Calculated results with some random noise added

beta-Ga2O3 (C2/m), Ca on Ga's site next to Ti on Ga's site by approximate HSE06 hybrid DFT => binding energy (positive if they attract) (Ca_Ga(0) + Ti_Ga(+1) → Ca_Ga–Ti_Ga(+1)) 0.34 eV
HfZrO₄ (Pc), yttrium on the hafnium site neighboring carbon on the oxygen site, ordered alloy phase by approximate HSE06 hybrid DFT (remark: the host may rearrange around C_O–Y_Hf(+5); C_O–Y_Hf(+5) may not be converged; the host may rearrange around C_O–Y_Hf(+3)) => transition level below conduction band (+5/+3) 2.7 eV
CdTe, migration of the helium interstitial, neutral by approximate HSE06 hybrid DFT => migration barrier (in all three dimensions) 0.49 eV
GaP, migration of the calcium interstitial, +2 charge state by approximate HSE06 hybrid DFT => migration barrier (in all three dimensions) 1.99 eV
monoclinic ZrO₂ (P2₁/c), tantalum on the zirconium site neighboring carbon on the oxygen site by approximate HSE06 hybrid DFT => transition level above valence band (+5/-1) 2.39 eV
InP, vacancy on the indium sublattice neighboring a phosphorus-on-indium antisite by approximate HSE06 hybrid DFT (remark: P_In–v_In(+1) can rearrange into a lower defect; P_In–v_In can rearrange into a lower defect; v_In can rearrange into a lower defect) => binding energy (positive if they attract) (P_In(+2) + v_In(-1) → P_In–v_In(+1)) 1.54 eV
wurtzite GaN (P63mc), As on N's site next to Sc on Ga's site by approximate HSE06 hybrid DFT => binding energy (positive if they attract) (As_N(+1) + Sc_Ga(0) + h⁺ → As_N–Sc_Ga(+2)) 0.2 eV
diamond cubic Si (Fd-3m), Pt on Si's site next to Sn on Si's site by approximate HSE06 hybrid DFT => binding energy (positive if they attract) (Pt_Si(+2) + Sn_Si(0) → Pt_Si–Sn_Si(+2)) 0.27 eV